Estimates, from a fitted model

For each compound: ML-estimated forbidden gap [eV]; ML-estimated Young's modulus [gigapascals]
NiLa2BaO5: 2.3 140
SnMgLi2Se4: 2.3 35
P3Co0.9Ni0.1Si3: 1.4 210
Ca0.3Sr1.7Mn2O5: 2.0 190
CoKSe2: 1.0 48
Y0.1La0.9MnSbO: 0.69 80
trigonal Eu0.2Ba0.8Cd2P2 (No. 164): 1.2 77
Cd0.33Ca0.67S0.5Se0.5: 3.0 65